Estimates for ideal, clean interfaces

CoSi$_2$(110) [Fm$\bar{3}$m]/Bi$_2$Ir$_2$O$_7$(110) [Fd$\bar{3}$m] interface; surrogate r²SCAN+rVV10; interface separation energy: 3.01 J/m²
YbHg(110) [Pm$\bar{3}$m]/ZnWO$_4$(010) [P2/c] interface; surrogate r²SCAN+rVV10 (remark: this method failed a lab check: work of separation); interface separation energy: 1.72 J/m²
TiRu(110) [Pm$\bar{3}$m]/ZnCr$_2$O$_4$(110) [Fd$\bar{3}$m] interface; surrogate r²SCAN+rVV10 (remark: this method failed a lab check: work of separation); interface separation energy: 2.72 J/m²
Al(100) [Fm$\bar{3}$m]/Ba$_3$P$_4$(100) [Fdd2] interface; surrogate r²SCAN+rVV10 (remark: this method failed a lab check: work of separation); interface separation energy: 1.18 J/m²
Fe(110) on top of Y$_2$Si$_2$O$_7$(111); surrogate r²SCAN+rVV10 (remark: this method failed a lab check: a work of adhesion's change between two substrates); work of interfacial separation per unit area: 1.1 J/m²
Ir$_3$Si(110) [I4/mcm]/SbI$_3$(01$\bar{1}$2) [R$\bar{3}$] interface; surrogate r²SCAN+rVV10 (remark: this method failed a lab check: work of separation); interface separation energy: 2.21 J/m²
P63/mmc Cr2AlC(0001) on P21/c Mg3P2O8(011); surrogate r²SCAN+rVV10 (remark: this method failed a lab check: work of separation); interface separation energy: 0.81 J/m²
Pd(111) [Fm$\bar{3}$m]/La$_2$O$_3$(01$\bar{1}$1) [P$\bar{3}$m1] interface; surrogate r²SCAN+rVV10 (remark: this method failed a lab check: work of separation); interface separation energy: 1.36 J/m²
P63/mmc Cd(0001) on Fm-3m SrCl2(110); surrogate r²SCAN+rVV10 (remark: this method failed a lab check: work of separation); interface separation energy: 0.34 J/m²
Ge(111) [Fd$\bar{3}$m]/RbSmO$_2$(10$\bar{1}$1) [R$\bar{3}$m] interface; surrogate r²SCAN+rVV10; interface separation energy: 0.76 J/m²
LaS(100) [Fm$\bar{3}$m]/VRh$_3$(110) [Pm$\bar{3}$m] interface; surrogate r²SCAN+rVV10; interface separation energy: 2.84 J/m²
Sr(10$\bar{1}$0) [P6$_3$/mmc]/NbAu$_2$(10$\bar{1}$0) [P6/mmm] interface; surrogate r²SCAN+rVV10; interface separation energy: 2.66 J/m²
PtAl(100) [P2$_1$3]/Ru$_7$B$_3$(10$\bar{1}$0) [P6$_3$mc] interface; surrogate r²SCAN+rVV10; interface separation energy: 3.43 J/m²
TmMg(110) [Pm$\bar{3}$m]/RbLuSe$_2$(0001) [R$\bar{3}$m] interface; surrogate r²SCAN+rVV10 (remark: this method failed a lab check: work of separation); interface separation energy: 0.26 J/m²
Al(111) [Fm$\bar{3}$m]/RbLuSe$_2$(0001) [R$\bar{3}$m] interface; surrogate r²SCAN+rVV10 (remark: this method failed a lab check: work of separation); interface separation energy: 0.28 J/m²
Nb$_2$AlC(10$\bar{1}$0) [P6$_3$/mmc]/LuPd(110) [Pm$\bar{3}$m] interface; surrogate r²SCAN+rVV10; interface separation energy: 2.08 J/m²
RuAl(111) [Pm$\bar{3}$m]/Nb$_3$Sn(111) [Pm$\bar{3}$n] interface; surrogate r²SCAN+rVV10; interface separation energy: 5.9 J/m²
P-421c Pd4S(001) on I-4 Zr3Te(100); surrogate r²SCAN+rVV10; interface separation energy: 4.1 J/m²
LaTe(100) [Fm$\bar{3}$m]/V$_2$MoO$_8$(010) [Cmm2] interface; surrogate r²SCAN+rVV10 (remark: this method failed a lab check: work of separation); interface separation energy: 2.8 J/m²
I4/mmm TaNi2(001) on Pm-3n Nb3Sn(110); surrogate r²SCAN+rVV10; interface separation energy: 4.61 J/m²
Mg(10$\bar{1}$0) [P6$_3$/mmc]/BiTi$_8$O$_7$(010) [Cmmm] interface; surrogate r²SCAN+rVV10; interface separation energy: 1.17 J/m²
Li(110) [Im$\bar{3}$m]/Ni$_3$C(01$\bar{1}$2) [R$\bar{3}$c] interface; surrogate r²SCAN+rVV10; interface separation energy: 2.66 J/m²
PtGe$_2$(110) [Pnnm]/TiSi$_2$(001) [Fddd] interface; surrogate r²SCAN+rVV10; interface separation energy: 2.09 J/m²
Fm-3m ZrB12(100) on Cmc21 Ca3Ti2O7(110); surrogate r²SCAN+rVV10 (remark: this method failed a lab check: work of separation); interface separation energy: 1.58 J/m²
P63/mmc Mg(0001) on Pmmn RuB2(110); surrogate r²SCAN+rVV10; interface separation energy: 2.64 J/m²
Ti$_3$InN(110) [Pm$\bar{3}$m]/AlGaAs$_2$(100) [P$\bar{4}$m2] [zincblende (110)] interface; surrogate r²SCAN+rVV10 (remark: this method failed a lab check: work of separation); interface separation energy: 2.89 J/m²
GdSb(100) [Fm$\bar{3}$m]/TiS$_3$(10$\bar{1}$) [P2$_1$/m] interface; surrogate r²SCAN+rVV10 (remark: this method failed a lab check: work of separation); interface separation energy: 1.34 J/m²
ZrB$_{12}$(111) [Fm$\bar{3}$m]/YMg(100) [Pm$\bar{3}$m] interface; surrogate r²SCAN+rVV10; interface separation energy: 4.41 J/m²
Au(100) [Fm$\bar{3}$m]/FePt(100) [P4/mmm] interface; surrogate r²SCAN+rVV10; interface separation energy: 3.52 J/m²
Pd(001) on Sn-ended Zr2SnC(0001) (211 MAX structure); surrogate r²SCAN+rVV10 (remark: this method has passed no lab check, and failed one on pairs that react); work of interfacial separation per unit area: 4.03 J/m²
P-62m TaN(11-20) on Pnma Ni2Si(101); surrogate r²SCAN+rVV10; interface separation energy: 2.35 J/m²
Ni$_3$Ge(100) [Pm$\bar{3}$m]/W(100) [Pm$\bar{3}$n] interface; surrogate r²SCAN+rVV10; interface separation energy: 6.44 J/m²